Approximate values from a learned model for real and hypothetical materials.

| Compound | Case | Functional | Result |
|---|---|---|---|
| hydrogen in silver at 900 K | - | ML-r2SCAN | ΔG_seg at grain boundaries 0.01 eV |
| rhodium metal | dilute As impurity | ML-r2SCAN | heat of solution with respect to the pure elemental solute -0.21 eV |